# Approximate values from a learned model for known or invented materials (not first-principles results)

When orthorhombic perovskite YScO$_3$ is calculated with ML-DFT-r2SCAN (remark: without LO-TO splitting), the highest optical phonon frequency at Γ is 672 1/cm.
We ran ML-DFT-r2SCAN on KGdBeF$_6$ (space group P2$_1$/m, No. 11) (remark: without LO-TO splitting) and found that its highest optical phonon frequency at Γ is 876 1/cm.
When Ba2CuO2Ag (space group R-3m) is calculated with ML-DFT-r2SCAN (remark: without LO-TO splitting), the highest optical phonon frequency at Γ is 581 1/cm.
We ran ML-r2SCAN+rVV10 on RaBa$_4$O$_5$ (space group P6$_3$/mmc, No. 194) (remark: without LO-TO splitting) and found that its highest optical phonon frequency at Γ is 428 1/cm.
We ran ML-DFT-r2SCAN on SrCaAlF$_7$ (space group P2/c, No. 13) (remark: without LO-TO splitting) and found that its highest optical phonon frequency at Γ is 663 1/cm.
We ran ML-r2SCAN+U on LaV$_5$As$_2$O$_{14}$ (space group P2$_1$2$_1$2$_1$, No. 19) (remark: without LO-TO splitting) and found that its highest optical phonon frequency at Γ is 934 1/cm.
We ran ML-DFT-r2SCAN on Ca$_5$Si$_2$N$_6$ (space group C2/c, No. 15) (remark: without LO-TO splitting) and found that its highest optical phonon frequency at Γ is 894 1/cm.
We ran ML-r2SCAN+rVV10 on RhSb$_3$Te$_8$ (space group R-3m, No. 166) (remark: without LO-TO splitting) and found that its highest optical phonon frequency at Γ is 194 1/cm.
When LiKTcCl$_6$ (space group P-31c, No. 163) is calculated with ML-r2SCAN+rVV10 (remark: without LO-TO splitting), the highest optical phonon frequency at Γ is 376 1/cm.
We ran ML-DFT-r2SCAN on Ca$_2$MgSbO$_5$F (space group Pc, No. 7) (remark: without LO-TO splitting) and found that its highest optical phonon frequency at Γ is 717 1/cm.
When Sr$_2$GaReO$_6$ (space group P2$_1$/c, No. 14) is calculated with ML-DFT-r2SCAN (remark: without LO-TO splitting), the highest optical phonon frequency at Γ is 805 1/cm.
When Ba$_6$NiPd$_2$ (space group I-43m, No. 217) is calculated with ML-DFT-r2SCAN (remark: without LO-TO splitting), the highest optical phonon frequency at Γ is 123 1/cm.
We ran ML-r2SCAN+rVV10 on Rb2NaAlP2 (space group P1) (remark: without LO-TO splitting) and found that its highest optical phonon frequency at Γ is 391 1/cm.
We ran ML-DFT-r2SCAN on La9B3N2O23 (space group P1) (remark: without LO-TO splitting) and found that its highest optical phonon frequency at Γ is 1638 1/cm.
When NaCrW$_2$O$_8$ (space group P2/c, No. 13) is calculated with ML-r2SCAN+U (remark: without LO-TO splitting), the highest optical phonon frequency at Γ is 959 1/cm.
We ran ML-r2SCANh on Sr$_6$ScAl(AsO$_3$)$_6$ (space group R-3, No. 148) (remark: without LO-TO splitting) and found that its highest optical phonon frequency at Γ is 848 1/cm.
We ran ML-r2SCAN+rVV10 on AgScTe2 (space group Fd-3m) (remark: without LO-TO splitting) and found that its highest optical phonon frequency at Γ is 217 1/cm.
When AgHgPS4 (space group Pc) is calculated with ML-DFT-r2SCAN (remark: without LO-TO splitting), the highest optical phonon frequency at Γ is 541 1/cm.
When Nd$_2$InTe (space group I-42m, No. 121) is calculated with ML-DFT-r2SCAN (remark: without LO-TO splitting), the highest optical phonon frequency at Γ is 163 1/cm.
We ran ML-DFT-r2SCAN on C12H16Cl2O2 (space group P21/c) (remark: without LO-TO splitting) and found that its highest optical phonon frequency at Γ is 3189 1/cm.
When Mg4ZnTe5 (space group I213) is calculated with ML-HSEsol (remark: without LO-TO splitting), the highest optical phonon frequency at Γ is 286 1/cm.
We ran ML-DFT-r2SCAN on TbCrO$_4$F (space group C2/m, No. 12) (remark: without LO-TO splitting) and found that its highest optical phonon frequency at Γ is 1008 1/cm.
When Ra$_7$Ba$_{25}$O$_{32}$ (space group P6$_3$/mcm, No. 193) is calculated with ML-DFT-HSE06 (remark: without LO-TO splitting), the highest optical phonon frequency at Γ is 486 1/cm.
We ran ML-r2SCAN+rVV10 on SrPb$_3$S$_4$ (space group R-3m, No. 166) (remark: without LO-TO splitting) and found that its highest optical phonon frequency at Γ is 242 1/cm.
We ran ML-r2SCAN+U on ZnMgV$_2$O$_7$ (space group P-1, No. 2) (remark: without LO-TO splitting) and found that its highest optical phonon frequency at Γ is 974 1/cm.
We ran ML-r2SCAN+U on RbFeMo$_2$O$_8$ (space group P-3m1, No. 164) (remark: without LO-TO splitting) and found that its highest optical phonon frequency at Γ is 1002 1/cm.
When ordered Cs$_{0.5}$Li$_{0.5}$Br (space group Fm-3m, No. 225) is calculated with ML-DFT-r2SCAN (remark: without LO-TO splitting), the highest optical phonon frequency at Γ is 258 1/cm.
When CaP$_5$ (space group P2$_1$/m, No. 11) is calculated with ML-DFT-r2SCAN (remark: without LO-TO splitting), the highest optical phonon frequency at Γ is 496 1/cm.
We ran ML-DFT-r2SCAN on Sc$_2$Si$_2$O$_7$ (space group P1, No. 1) (remark: without LO-TO splitting) and found that its highest optical phonon frequency at Γ is 1069 1/cm.
We ran ML-HSEsol on LuMgAuSe$_3$ (space group R3m, No. 160) (remark: without LO-TO splitting) and found that its highest optical phonon frequency at Γ is 298 1/cm.
When In3GaF6 (space group P4/nmm) is calculated with ML-DFT-r2SCAN (remark: without LO-TO splitting), the highest optical phonon frequency at Γ is 510 1/cm.
We ran ML-DFT-r2SCAN on Na$_8$CdSb$_2$O$_{10}$ (space group P-1, No. 2) (remark: without LO-TO splitting) and found that its highest optical phonon frequency at Γ is 645 1/cm.